Machine-learning estimates, not calculations

{"compound": "cassiterite (tin dioxide)", "system": "C substitutional on O neighboring a Ba substitutional on Sn", "method": "ML-HSE", "remark": "shallow levels aren't counted", "(+4/+2) transition level above the valence band [eV]": 1.59}
{"compound": "monoclinic hafnium oxide", "system": "W substitutional on Hf neighboring a Hf antisite on the O site", "method": "ML-HSE", "remark": "shallow levels aren't counted", "(+8/+6) transition level above the valence band [eV]": 1.67}
{"compound": "h-boron nitride", "system": "Zr substitutional on B neighboring a Sn substitutional on B", "method": "ML-estimated HSE", "remark": "shallow levels aren't counted", "(+2/0) transition level above the valence band [eV]": 2.41}
{"compound": "wurtzite zinc oxide", "system": "P substitutional on Zn neighboring an In substitutional on Zn", "method": "estimated HSE", "remark": "shallow levels aren't counted", "(+4/+2) transition level above the valence band [eV]": 1.27}
{"compound": "zinc blende gallium antimonide", "system": "Nb substitutional on Ga neighboring a F substitutional on Sb", "method": "ML-estimated HSE", "remark": "shallow levels aren't counted", "(0/-2) transition level above the valence band [eV]": 0.64}
{"compound": "zinc-blende GaAs", "space_group": "F-43m", "system": "Se on As's site next to interstitial C", "method": "ML-estimated HSE", "remark": "shallow levels aren't counted", "(0/-1) acceptor level above the valence band [eV]": 1.23}
{"compound": "α-quartz silica", "space_group": "P3221, #154", "system": "native O interstitial neighboring a B substitutional on Si", "method": "ML-predicted HSE", "remark": "shallow levels aren't counted", "(-1/-3) transition level above the valence band [eV]": 5.49}
{"compound": "A-lanthanum oxide", "system": "Si substitutional on La neighboring a C substitutional on La", "method": "ML-predicted HSE", "remark": "shallow levels aren't counted", "(+3/+2) triple donor level above the valence band [eV]": 0.67}
{"compound": "ZrSiO4", "space_group": "I41/amd", "system": "P on Zr's site next to Y on Zr's site", "method": "ML-estimated HSE", "remark": "shallow levels aren't counted", "(0/-2) transition level above the valence band [eV]": 4.89}
{"compound": "silicon-I", "system": "Li interstitial neighboring an Ag substitutional", "method": "ML-predicted HSE", "remark": "shallow levels aren't counted", "(+1/0) donor level above the valence band [eV]": 0.36}
{"compound": "wurtzite gallium nitride", "system": "C interstitial neighboring a Sc substitutional on Ga", "method": "ML-predicted HSE", "remark": "shallow levels aren't counted", "(0/-1) acceptor level above the valence band [eV]": 2.79}
{"compound": "hafnon (hafnium silicate)", "system": "Ba substitutional on Hf neighboring an Al substitutional on Hf", "method": "ML-predicted HSE", "remark": "shallow levels aren't counted", "(0/-1) acceptor level above the valence band [eV]": 0.92}
{"compound": "beta-silicon nitride", "system": "Na interstitial neighboring a Ti substitutional on Si", "method": "estimated HSE", "remark": "shallow levels aren't counted", "(0/-1) acceptor level above the valence band [eV]": 4.58}
{"compound": "calcium fluoride", "space_group": "Fm-3m, #225", "system": "H interstitial neighboring a Ni substitutional on Ca", "method": "ML-HSE", "remark": "shallow levels aren't counted", "(+1/-1) transition level above the valence band [eV]": 5.51}
{"compound": "2H-tungsten diselenide", "system": "Re substitutional on W neighboring a Mn substitutional on W", "method": "ML-estimated HSE", "remark": "shallow levels aren't counted", "(+1/0) donor level above the valence band [eV]": 0.56}
{"compound": "zinc blende cadmium telluride", "space_group": "F-43m, #216", "system": "Zr substitutional on Cd neighboring a Re substitutional on Cd", "method": "surrogate HSE", "remark": "shallow levels aren't counted", "(+2/+1) double donor level above the valence band [eV]": 1.37}
{"compound": "rutile GeO2", "space_group": "P42/mnm", "system": "Cd on Ge's site next to Sn on Ge's site", "method": "ML-estimated HSE", "remark": "shallow levels aren't counted", "(-1/-2) double acceptor level above the valence band [eV]": 1.31}
{"compound": "sapphire (alumina)", "system": "Ni interstitial neighboring a C substitutional on Al", "method": "ML-predicted HSE", "remark": "shallow levels aren't counted", "(-2/-3) triple acceptor level above the valence band [eV]": 6.15}
{"compound": "ZB indium phosphide", "system": "N substitutional on P neighboring a Cl substitutional on P", "method": "surrogate HSE", "remark": "shallow levels aren't counted", "(+1/0) donor level above the valence band [eV]": 1.08}
{"compound": "molybdenite (molybdenum disulfide)", "space_group": "P63/mmc, #194", "system": "N interstitial neighboring a S-site vacancy", "method": "surrogate HSE", "remark": "shallow levels aren't counted", "(+1/0) donor level above the valence band [eV]": 0.27}
{"compound": "beta-gallium oxide", "space_group": "C2/m, #12", "system": "Cr interstitial neighboring a Sr substitutional on Ga", "method": "surrogate HSE", "remark": "shallow levels aren't counted", "(+3/+2) triple donor level above the valence band [eV]": 0.24}
{"compound": "carbon", "space_group": "Fd-3m, #227", "system": "Co interstitial neighboring a Sn substitutional", "method": "ML-estimated HSE", "remark": "shallow levels aren't counted", "(0/-1) acceptor level above the valence band [eV]": 4.11}
{"compound": "ordered Hf0.5Zr0.5O2", "space_group": "Pc, #7", "system": "native O interstitial neighboring a Ga substitutional on Zr, an ordered alloy", "method": "ML-HSE", "remark": "shallow levels aren't counted", "(-3/-5) transition level above the valence band [eV]": 5.42}
{"compound": "wurtzite aluminum nitride", "space_group": "P63mc, #186", "system": "Fe interstitial neighboring a S substitutional on N", "method": "surrogate HSE", "remark": "shallow levels aren't counted", "(+1/0) donor level above the valence band [eV]": 5.11}